Estimates, from a fitted model

# ML-estimated band gap [electron-volts]; ML-estimated enthalpy of formation from the elements [eV/atom]
hexagonal Na<sub>2</sub>Mg<sub>0.92</sub>Zn<sub>0.08</sub>Sn (P6<sub>3</sub>/mmc) = 0.46 -0.28
tetragonal CuIn<sub>0.22</sub>Al<sub>0.78</sub>Se<sub>2</sub> (I-42d) = 2.10 -0.71
monoclinic Zn<sub>0.35</sub>Mg<sub>0.65</sub>WO<sub>4</sub> (P2/c) = 4.07 -2.45
Ca<sub>0.25</sub>Ba<sub>0.75</sub>Li<sub>2</sub>GeSe<sub>4</sub> = 2.43 -1.29
Sr0.9Ba0.1ZnAsF = 1.61 -2.04
SrCoSeO = 1.49 -1.75
Ba5CaZr2MoO13 = 3.03 -3.26
chalcopyrite MgSiSb<sub>2</sub> = 1.37 -0.15
Na<sub>2</sub>Nd<sub>4</sub>Ti<sub>3</sub>Al<sub>2</sub>O<sub>16</sub> = 3.67 -3.41
rhombohedral TlBiSO (R-3m) = 0.95 -0.75
Cs<sub>2</sub>AgClF<sub>2</sub> = 4.02 -2.12
RbGdPb<sub>2</sub>O<sub>6</sub> = 1.94 -1.86
Dy<sub>2</sub>Se<sub>2</sub>O<sub>7</sub> = 4.73 -2.41
NbGaSe<sub>4</sub> = 1.28 -0.79
Cs2Hf(AsS3)2 = 2.13 -1.07
FeN<sub>2</sub>C<sub>2</sub>S<sub>1.84</sub>O<sub>0.16</sub> = 3.18 0.06
BaAgSbSe<sub>3</sub> = 1.57 -0.93
Cs3Ta2SbS11 = 2.14 -0.98
Cd<sub>0.19</sub>Hg<sub>0.81</sub>Se = 0.52 -0.30
CsRh<sub>4</sub>OF<sub>9</sub> = 1.78 -1.82
Ag<sub>2</sub>CuO<sub>4</sub> = 0.99 -0.26
Na<sub>6</sub>Li<sub>2</sub>Fe<sub>2</sub>Mo<sub>2</sub>O<sub>13</sub> = 2.16 -2.03
Ba<sub>2</sub>As<sub>6</sub>S<sub>0.88</sub>O<sub>10.12</sub> = 3.36 -1.77
Rb<sub>0.97</sub>EuCu<sub>0.03</sub>S<sub>2</sub> = 1.86 -1.91